A fitted model's guesses for materials that may not exist:

[ML-DFT (r2SCAN)] Mn5CaS8O2 [#128]: Debye temperature (ΘD) = 348 K
[ML-DFT (r2SCAN)] Al7Pd16Ta6 [#1]: Debye temperature (ΘD) = 331 K
[ML-DFT (r2SCAN)] Zn3MgBa2Ge4 [#115]: Debye temperature (ΘD) = 301 K
[ML-DFT (r2SCAN)] Nb3Zr4 [#11]: Debye temperature (ΘD) = 223 K
[ML-DFT (r2SCAN)] MgSeO3 [P21/c]: Debye temperature (ΘD) = 447 K
[ML-r2SCAN+rVV10] Sc2GeSe4 [#12]: Debye temperature (ΘD) = 290 K
[ML-r2SCAN+rVV10] In2TeSeO [#2]: Debye temperature (ΘD) = 182 K
[ML-DFT (r2SCAN)] Ga3MoTi4 [#139]: Debye temperature (ΘD) = 380 K
[ML-DFT (r2SCAN)] Al2TiO5 [C2/c]: Debye temperature (ΘD) = 881 K
[ML-r2SCAN+rVV10] B6H16Cl2K2Sn [#2]: Debye temperature (ΘD) = 269 K
[ML-DFT (r2SCAN)] AlAg3Sr2 [#8]: Debye temperature (ΘD) = 192 K
[ML-DFT (r2SCAN)] SnAlCu2La [#129]: Debye temperature (ΘD) = 315 K
[ML-DFT (r2SCAN)] Ni2YGeN [#63]: Debye temperature (ΘD) = 446 K
[ML-DFT (r2SCAN)] CaSc4Si3 [#140]: Debye temperature (ΘD) = 483 K
[ML-r2SCAN+rVV10] Hf5KSe8 [#12]: Debye temperature (ΘD) = 233 K
[ML-DFT (r2SCAN)] ThPdSn [P-62m]: Debye temperature (ΘD) = 235 K
[ML-r2SCAN+rVV10] ZnBeS2 [P41212]: Debye temperature (ΘD) = 458 K
[ML-DFT (r2SCAN)] ZnLiF4 [#14]: Debye temperature (ΘD) = 415 K
[ML-r2SCAN+rVV10] Sn2Tb8As3PSe2 [#186]: Debye temperature (ΘD) = 278 K
[ML-DFT (r2SCAN)] MgRh2In [P4/mmm]: Debye temperature (ΘD) = 389 K
[ML-DFT (r2SCAN)] Sc5BiP3Pd4 [#115]: Debye temperature (ΘD) = 334 K
[ML-DFT (r2SCAN)] Y2FeAgGe [P4/mmm]: Debye temperature (ΘD) = 297 K
[ML-r2SCAN+U] CrLaSeO6 [#5]: Debye temperature (ΘD) = 471 K
[ML-r2SCAN+rVV10] YTe3 [#63]: Debye temperature (ΘD) = 209 K
[ML-DFT (r2SCAN)] ZnRu3MgY [#160]: Debye temperature (ΘD) = 286 K
[ML-DFT (r2SCAN)] Rb4Y8GeSbS8 [R-3m]: Debye temperature (ΘD) = 313 K
[ML-r2SCAN+U] GaO9H4P2 [#130]: Debye temperature (ΘD) = 496 K
[ML-DFT (r2SCAN)] Bi2CuMn9 [#123]: Debye temperature (ΘD) = 260 K
[ML-r2SCAN+rVV10] CuBa2As [#160]: Debye temperature (ΘD) = 135 K
[ML-r2SCAN+U] RhNiAlO4 [#74]: Debye temperature (ΘD) = 581 K
[ML-DFT (r2SCAN)] AuCo4Te8 [#216]: Debye temperature (ΘD) = 167 K
[ML-DFT (r2SCAN)] In3Pd4Ba [#123]: Debye temperature (ΘD) = 185 K